Machine-learning estimates, not calculations

I4/mcm Mo5Si3(110) on I-42d CdSnP2(110) by surrogate r2SCAN+rVV10 (remark: this method failed a lab check: work of separation) -> interface separation energy 2.61 J/m2
R-3m PdCoO2(0001) on P21/m ZrS3(001) by surrogate r2SCAN+rVV10 (remark: this method failed a lab check: work of separation) -> interface separation energy 2.41 J/m2
P63/mmc Ta2GaC(0001) on Fdd2 Sr3P4(100) by surrogate r2SCAN+rVV10 (remark: this method failed a lab check: work of separation) -> interface separation energy 3.26 J/m2
SiGe(110) (F-43m) on Ca3GeO(121) (Imma) by surrogate r2SCAN+rVV10 -> interface separation energy 1.61 J/m2
PrPt2(110) (Fd-3m) on TaN(100) (Fm-3m) by surrogate r2SCAN+rVV10 -> interface separation energy 2.36 J/m2
TbAs(100) (Fm-3m) on CdSe(100) (F-43m) by surrogate r2SCAN+rVV10 (remark: this method failed a lab check: work of separation) -> interface separation energy 0.86 J/m2
CaPtO3(011) (Cmcm) on GaS(0001) (P6_3/mmc) by surrogate r2SCAN+rVV10 -> interface separation energy 0.45 J/m2
Cmcm SrSn(001) on I4/mmm TiGa3(001) by surrogate r2SCAN+rVV10 -> interface separation energy 1.52 J/m2
BaWO4(001) (I4_1/a) on KH(100) (Fm-3m) by surrogate r2SCAN+rVV10 -> interface separation energy 0.44 J/m2
P4/mmm FePt(101) on I4/mcm Hf2Ge(112) by surrogate r2SCAN+rVV10 -> interface separation energy 3.59 J/m2
Ni3Ge(100) (Pm-3m) on Pr2O2S(01-11) (P-3m1) by surrogate r2SCAN+rVV10 (remark: this method failed a lab check: work of separation) -> interface separation energy 1.76 J/m2
ThSe(100) (Fm-3m) on LuN(100) (Fm-3m) by surrogate r2SCAN+rVV10 (remark: this method failed a lab check: work of separation) -> interface separation energy 0.73 J/m2